Surrogate-model predictions

Cu₃Au (111)/cubic perovskite-type SrVO₃ (110) interface; estimated r2SCAN+rVV10 (remark: this method has passed no lab check, and failed one on pairs that react); interfacial cleavage energy: 0.98 J/m^2
I41md TaP(001) on P4/nmm BaHCl(001); estimated r2SCAN+rVV10 (remark: this method failed a lab check: work of separation); work of separation (WoS): 1.05 J/m^2
P63/mmc Ti2InN(0001) on P4/nmm SnO(001); estimated r2SCAN+rVV10 (remark: this method failed a lab check: work of separation); work of separation (WoS): 1.82 J/m^2
Pd (111)/HfO₂ (001) (tetragonal zirconia type) interface; estimated r2SCAN+rVV10 (remark: this method failed a lab check: a work of adhesion's change between two substrates); interfacial cleavage energy: 1.32 J/m^2
LaPd₃ (100)/VIr₃ (110); estimated r2SCAN+rVV10; work of separation (WoS): 4.19 J/m^2
bcc W (110)/Cu₃VSe₄ (100); estimated r2SCAN+rVV10 (remark: this method failed a lab check: work of separation); work of separation (WoS): 1.7 J/m^2
Nb₂B₃ (010)/BaSe₃ (001); estimated r2SCAN+rVV10 (remark: this method failed a lab check: work of separation); work of separation (WoS): 2.77 J/m^2
Pm (0001)/TmTl (110); estimated r2SCAN+rVV10; work of separation (WoS): 2.07 J/m^2
Zr(0001) on LaAlO3(11−20) (rhombohedral perovskite structure); estimated r2SCAN+rVV10 (remark: this method failed a lab check: a work of adhesion's change between two substrates); interfacial cleavage energy: 2.29 J/m^2
F-43m NiMnSb(110) on R-3m Sb2Te2Se(0001); estimated r2SCAN+rVV10 (remark: this method failed a lab check: work of separation); work of separation (WoS): 0.72 J/m^2
Ir (100)/CuInO₂ (11-20); estimated r2SCAN+rVV10 (remark: this method failed a lab check: work of separation); work of separation (WoS): 2.13 J/m^2
Th (100)/NdOBr (001); estimated r2SCAN+rVV10 (remark: this method failed a lab check: work of separation); work of separation (WoS): 0.55 J/m^2
VN (100)/TaC (100); estimated r2SCAN+rVV10; work of separation (WoS): 1.53 J/m^2
Im-3m Mo(100) on Fd-3m LaMg2(100); estimated r2SCAN+rVV10; work of separation (WoS): 2.96 J/m^2
SrCN₂ (01-12)/Li₂ZrF₆ (10-11); estimated r2SCAN+rVV10; work of separation (WoS): 0.48 J/m^2
Be (10-11)/LiGa (110); estimated r2SCAN+rVV10; work of separation (WoS): 1.82 J/m^2
Ce (001)/orthorhombic perovskite-type CaTiO₃ (100) interface; estimated r2SCAN+rVV10 (remark: this method failed a lab check: a work of adhesion's change between two substrates); interfacial cleavage energy: 2.03 J/m^2
P-3m1 Sb2Te(0001) on Pm-3m LaCd(110); estimated r2SCAN+rVV10; work of separation (WoS): 1.37 J/m^2
BaAgSb (0001)/Ho₂O₂Se (0001); estimated r2SCAN+rVV10; work of separation (WoS): 0.35 J/m^2
NdGa₂ (0001)/AlB2-type YSi₂ (10-11); estimated r2SCAN+rVV10; work of separation (WoS): 2.25 J/m^2
Fe (110)/TiO2-terminated cubic perovskite-type SrTiO₃ (001) interface; estimated r2SCAN+rVV10 (remark: this method failed a lab check: a work of adhesion's change between two substrates); interfacial cleavage energy: 1.95 J/m^2
Mo₃Si (110)/NdMg₂ (110); estimated r2SCAN+rVV10; work of separation (WoS): 3.32 J/m^2
Cmcm SrSn(111) on R-3m PdCoO2(01-12); estimated r2SCAN+rVV10; work of separation (WoS): 1.77 J/m^2
Pnma PbCl2(100) on P42/mnm ZnF2(100); estimated r2SCAN+rVV10; work of separation (WoS): 0.65 J/m^2